Lu6Si5 in Ibam by ML-DFT-r2SCAN -> bulk modulus 85 GPa
Zn2Sn2AsP3 in C2, In on Sn's site by ML-DD-RSH-CAM (remark: further charges may be stable) -> (+1/0) CTL above the VBM 0.01 eV
B₂Se₂Te in I4₁md, No. 109 by ML-r²SCAN+rVV10 -> hole eff. mass 0.57 mₑ
ruthenium (Ru) in Pm3̄n, No. 223, isolated Si solute atom by ML-DFT-r2SCAN -> E_sol relative to the pure solute element -0.73 eV
Ba₆PtSe₅ in C2/m, No. 12, calculated at 300 K by ML-r²SCAN+rVV10 -> lattice thermal conductivity without isotope scattering 4.2 W/m-K
CaFeGaO₄ in Cmcm, No. 63 by ML-PBEsol+U -> electronic dielectric constant 4.18
MgO (100)/Mg₃Nb₆O₁₁ (011̄2) stack by ML-r²SCAN+rVV10 with HSE06 band edges -> valence-band offset (film minus the substrate) -3.48 eV
Ag₂AlF₅(151) surface in Cmmm, No. 65, from the bulk band edges by ML-DFT-HSE06 -> ionization energy 7.86 eV
Zn0.8125Mg0.1875S0.1875Te0.8125/Zn0.5625Mg0.4375Se0.3125Te0.6875 on GaSb(001) by ML-HSE06+SOC (remark: this method failed a lab check) -> valence-band offset (first layer minus the second layer) 0.26 eV
TiGa3Si2 in Pmm2 by ML-DFT-r2SCAN -> average linear thermal expansion coefficient at 300 K 14.4 ppm/°C
KEuO₃ in Cmcm, No. 63 by ML-DFT-HSE06 -> E_f -1.87 eV atom⁻¹
Cu2FeGeTe4 in Pmn21, (210) surface, from the bulk band edges by ML-DFT-r2SCAN -> ionization energy 4.85 eV
Sc₂Tc₃(001) surface in Cmcm, No. 63 by ML-RPBE -> E_ads(H) from RPBE -0.85 eV
monolayer MoSi2N4 on NiSi2(111) by ML-r²SCAN+rVV10 with HSE06 band edges (remark: this method failed a lab check) -> electron Schottky barrier 0.83 eV
BaₓSr₁₋ₓHfO₃ (x = 0.5)/BaZrO₃, strained to Ba₀.₅Ca₀.₅ZrO₃ (001) by an ML model of a dielectric-dependent hybrid+SOC (remark: this method failed a lab check) -> conduction-band offset (second layer minus the first layer) -0.67 eV
YSe₃ homobilayer by ML-r²SCAN+rVV10 (remark: this method failed a lab check) -> ideal work of separation 0.372 J/m^2
La9Ge3Bi9I11 in I4132 by ML-DFT-HSE06 -> estimated E_g 0.00 eV
Mg₂Bi(101̄2) surface in P3̄m1, No. 164 by ML-r²SCAN+rVV10 -> work function 3.79 eV
SiPSe(100) surface in C2, No. 5 by ML-RPBE -> E_ads(N) from RPBE 1.54 eV
(Ga₂O₃)₀.₅₃₆(MgO)₀.₄(Sc₂O₃)₀.₀₆₄ glass by ML-DFT-HSE06 (remark: a learned potential made the glass) -> estimated bandgap energy with band tails included 4.30 eV
Mo₃N(210) surface in Pm3̄n, No. 223 by ML-DFT-r2SCAN -> work function 4.26 eV
NiZnTa₄O₁₂(110) surface in Cmmm, No. 65 by ML-DFT-r2SCAN -> surface formation energy 1.19 J/m^2
sodium antimonide (Na₃Sb) in Fm3̄m, No. 225, (110) facet by ML-RPBE -> E_ads(C) from RPBE 4.50 eV
LiAg₇Ge₄Se₄S₈ in P1, No. 1 by ML-DFT-r2SCAN -> isotopically pure average lattice thermal conductivity at 300 K (r2SCAN, BTE) 0.316 W/m-K